Surrogate-model predictions

cubic SrTl(110)/hexagonal perovskite Ba5Ta4O15(0001) was studied in surrogate r2SCAN+rVV10 (remark: this method failed a lab check: work of separation), where its W_sep equals 0.73 J/m2.
tetragonal FePt(001)/TaN(11-20) [P-6m2] was studied in surrogate r2SCAN+rVV10, where its W_sep equals 4 J/m2.
Within surrogate r2SCAN+rVV10, Pnnm RuAs2(101) on P-3m1 HfS2(0001) is found to have a W_sep of 0.65 J/m2.
Within surrogate r2SCAN+rVV10, cubic PdCu3(100)/fcc Ag(111) is found to have a W_sep of 2.89 J/m2.
P-6m2 WC(10-11) on P63/mmc Tc(0001) was studied in surrogate r2SCAN+rVV10, where its W_sep equals 4.92 J/m2.
Within surrogate r2SCAN+rVV10, tetragonal WSi2(001)/tetragonal VNi3(001) is found to have a W_sep of 4.66 J/m2.
Within surrogate r2SCAN+rVV10, TiSi2(010) [Cmcm]/hexagonal WC(11-20) is found to have a W_sep of 4.3 J/m2.
Within surrogate r2SCAN+rVV10, monoclinic Ta6S(100)/cubic Nb3Pt(110) is found to have a W_sep of 4.98 J/m2.
CsCl-type NdCd(100)/NaTl-type LiGa(100) was studied in surrogate r2SCAN+rVV10, where its W_sep equals 1.81 J/m2.
Within surrogate r2SCAN+rVV10, cubic Cs2PbCl6(110)/monoclinic Cu2SnS3(010) is found to have a W_sep of 0.47 J/m2.
Within surrogate r2SCAN+rVV10, rock-salt MgO(100)/rhombohedral LiRhO2(10-14) is found to have a W_sep of 2.76 J/m2.
cubic ScAs(100)/orthorhombic ZrGe2(001) was studied in surrogate r2SCAN+rVV10, where its W_sep equals 1.44 J/m2.